crystal & space group & system & theory & remark & result \\
\hline
X1-lanthanum monosilicate & - & - & ML-PBEsol & - & ε$_∞$ 4.03 \\
largely disordered Ru$_3$Lu electrode on a-Al$_2$O$_3$ & - & - & ML-r2SCAN & a learned potential made the glass & unrelaxed W$_{ad}$ 3.66 J m⁻² \\
CRh$_5$Ir$_4$ & P1, No. 1 & - & ML-r2SCAN & - & predicted bandgap 0.00 eV \\
Zn$_2$TeSe & Cm, No. 8 & Li$_{\mathrm{Zn}}$ defect & ML-r2SCAN+rVV10 with HSE06 band edges & further charges may be stable & trap level E$_t$ − E$_v$ (0/1-) 0.04 eV \\